Estimated by a model fitted to DFT

Formula; Functional; Work of separation (WoS) [J/m2]
hexagonal YSi2(10-11)/cubic K(100) interface; ML-predicted r2SCAN+rVV10; 0.75